Task: estimate the ML-r²SCAN+rVV10 result for Y (0001) deposited on tungsten carbide-type TaN (10−10) (remark: this method failed a lab check).
Answer: reversible work per unit area to separate the interface into two free surfaces 3.21 J m⁻²

Task: estimate the ML-r²SCAN+rVV10 result for Cs2LiIrBr6 (P-3m1).
Answer: mh* 3.5 m0

Q: What does ML-r²SCAN+rVV10 give for bilayer As2S2Se (remark: this method failed a lab check)?
A: The energy per unit area required to separate the layers is 0.298 J m⁻².

Q: What does ML-HSE06 hybrid DFT give for N on Gd's site in GaGd3N4 (Cm) (remark: further charges may be stable)?
A: The trap level Et − Ev (−1/0) is 1.49 eV.

Q: What does ML-r2SCAN meta-GGA give for the (001) facet of Ge10Ni3Y4 (C2/m, no. 12)?
A: The specific surface energy is 1.07 J m⁻².

Q: What does an ML model of the study of adsorption in HSE06+D4 (starting from r²SCAN's structures) give for the (111) surface of Sr4La6Zn5Au11 (P2/m)?
A: The ΔE_ads of Cl (HSE06-D4) is -2.75 eV.

Q: What does ML-r²SCANh give for AlNNd2O3 (I4mm, no. 107)?
A: The εs is 26.0.

Task: estimate the ML-r2SCAN meta-GGA result for a neutral N vacancy in Ba7SiN6 (Pbcn) (N-rich).
Answer: energy of formation 1.84 eV